A machine-learned model estimated all of the following values to approximate the stated functional; they are not calculations or measurements. Some random noise has been added.

With exchange and correlation described by ML-estimated HSE06 hybrid DFT, the binding energy (positive if they attract) (between neutral defects) for substitutional Mo on the Zn site complexed with interstitial Cl (Mo_Zn–Cl_i) in ZnTe is 2.86 eV.
Evaluating the pair binding energy (energy of the isolated neutral defects minus that of the neutral pair) for the nearest-neighbour configuration of one Sc atom in place of a host Mo atom and P occupying one Se site in single-layer MoSe2 with ML-estimated HSE06 hybrid DFT gives 1.1 eV.
In this work, the segregation energy (minimum dopant energy over interface sites minus its energy within the semiconductor) for an interstitial Zr atom at the interface of Si (111) with an overlayer of Mg2La (remark: an idealized interface) at the ML-estimated r2SCAN meta-GGA level is -0.8 eV.
Based on ML-estimated r2SCAN meta-GGA, the bulk-to-interface segregation energy for the Te_Si substitutional defect at the Si (110) face beneath a layer of Zr5Ge3 (remark: an idealized interface) is estimated at -2.0 eV.
For Na at an interstitial site at the interface of Si (001) with an overlayer of amorphous Ta0.6Si0.4O2.3 (remark: an idealized interface; a learned potential made the glass), the bulk-to-interface transfer energy (dopant energy at the best interface site minus that in the semiconductor) at the ML-estimated r2SCAN meta-GGA level of theory is -2.81 eV.
In the case of a defect pair of a C interstitial defect and a Zr interstitial defect in cubic BAs, the complex binding energy for neutral defects (positive means attraction) from ML-estimated HSE06 hybrid DFT is 2.5 eV.
For a system consisting of an overlayer of Al3Sc (111) on TiSi (001) (FeB structure) with 0.60 ML of O at the buried interface (remark: not checked against measurements), the ML-estimated r2SCAN meta-GGA relaxed film-substrate work of separation is about 0.6 J/m^2.
Going by ML-estimated HSE06 hybrid DFT, the total binding energy for a vacant site bordered by one B and two P in substitutional positions in diamond cubic Si (remark: all defects neutral) should be 4.1 eV.
The ML-estimated HSE06 hybrid DFT value of the pairing energy for neutral defects (positive = bound) for the Cr-vacancy pair (Cr_Cd–V_Cd) in cadmium telluride (CdTe) is 1.5 eV.
The segregation energy (best interface site versus semiconductor bulk, negative values favour pile-up) that ML-estimated r2SCAN meta-GGA assigns to an interface between ZrGe2 and Ge (001) containing C substituting for Ge (remark: an idealized interface) is -0.21 eV.
Modelling an overlayer of Al (111) on VB (101) (CrB structure) with 2.2 atoms/nm² of Al at the buried interface (remark: this method has passed no lab check, and failed one on pairs that react) with ML-estimated r²SCAN+rVV10, one finds that the interfacial work of separation is about 2.96 J/m^2.
Modelling As substituting for Si at the boundary between Si (111) and a film of ScSi (CrB type) (remark: an idealized interface) with ML-estimated r2SCAN meta-GGA, one finds that the segregation energy (best interface site versus semiconductor bulk, negative values favour pile-up) is about -1.65 eV.
The ML-estimated HSE06 hybrid DFT binding energy (positive if they attract) (between neutral defects) for palladium in an interstitial position complexed with iron in an interstitial position in α-SnO (P4/nmm) is 0.58 eV.
Applied to the Ni–Pd complex (Ni(i)–Pd(i)) in rutile GeO2, ML-estimated HSE06 hybrid DFT gives the association energy (neutral defects, > 0 is attractive) as 0.9 eV.
What does ML-estimated HSE06 hybrid DFT give for the binding energy (positive if they attract) (between neutral defects) of the Crᵢ–La_Ge pair in zinc blende SiGe (long-range-ordered alloy)? 1.84 eV.
The ML-estimated HSE06 hybrid DFT value of the complex binding energy (energy released on pairing) for neutral pair from neutral constituents for In substituting for Ge adjacent to Sb substituting for Ge in zinc blende SiGe (F-43m, cubic, ordered alloy) is 1.2 eV.
Checked the ML-estimated HSE06 hybrid DFT binding energy E$_{b}$ (energy cost of separating the pair) for neutral defects for a Sn–Zr defect pair (Sn$_{\mathrm{Si}}$–Zr$_{\mathrm{Si}}$) in Si and got about 1.3 eV.
Question: For the RuAl (110)/TaB (111) (CrB structure) interface with 12.8 atoms/nm² of Mn (remark: this method has passed no lab check, and failed one on pairs that react), what is the work of separation after relaxation in ML-estimated r²SCAN+rVV10? Answer: about 4.8 J/m^2.
